Machine-learning estimates, not calculations

| Compound | Functional | Remark | Work of separation [J/m2] |
|---|---|---|---|
| orthorhombic Cu2SnTe3(010) grown on hexagonal Ti2GaC(0001) | ML-predicted r²SCAN+rVV10 | - | 2.69 |
| Mo(110) on ZrSi(111) (FeB structure) | ML-predicted r²SCAN+rVV10 | this method has passed no lab check, and failed one on pairs that react | 4.15 |
| face-centered cubic Pd(100) grown on orthorhombic Ru5Si3(010) | ML-predicted r²SCAN+rVV10 | - | 4 |
| CsCl-type ErMg(100) grown on cubic TiW(111) [bcc (111)] | ML-predicted r²SCAN+rVV10 | - | 3.52 |
| CsCl-type YAg(100) grown on hexagonal LiO(11-20) | ML-predicted r²SCAN+rVV10 | this method failed a lab check: work of separation | 6.77 |
| P-6m2 ZrTe(10-10) on Fm-3m TiC(100) | ML-predicted r²SCAN+rVV10 | - | 0.38 |
| Pm-3m TiTc(111) on Fm-3m Cu(100) | ML-predicted r²SCAN+rVV10 | - | 3.37 |
| TiAl3-type NbGa3(001) grown on hexagonal LaGa2(0001) | ML-predicted r²SCAN+rVV10 | - | 2.51 |
| Pnma Ir3Si4(100) on Pm-3n Nb3Sn(100) | ML-predicted r²SCAN+rVV10 | - | 3.71 |
| α-Co2Si(001) grown on trigonal Ta2C(01-11) | ML-predicted r²SCAN+rVV10 | - | 3.98 |
| P-6m2 WC(10-10) on R-3m RbHoSe2(10-14) | ML-predicted r²SCAN+rVV10 | this method failed a lab check: work of separation | 0.79 |
| I41md NbAs(103) on Pnna GeAsSe(001) | ML-predicted r²SCAN+rVV10 | this method failed a lab check: work of separation | 0.41 |
| monoclinic MnPS3(001) grown on monoclinic V2O5(001) | ML-predicted r²SCAN+rVV10 | - | 0.22 |
| cubic Cu3Au(100) grown on cubic LaTe(100) | ML-predicted r²SCAN+rVV10 | - | 1.67 |
| tetragonal TiGa3(112) grown on tetragonal BaSe3(001) | ML-predicted r²SCAN+rVV10 | this method failed a lab check: work of separation | 1.66 |
| cubic ScPt(110) grown on chalcopyrite MgGeAs2(001) | ML-predicted r²SCAN+rVV10 | this method failed a lab check: work of separation | 1.87 |